Estimates, from a fitted model

Q: What is the ML-estimated elastic constant c33 of Rb$_{3}$MnAs$_{5}$F$_{30}$?
A: 28 GPa.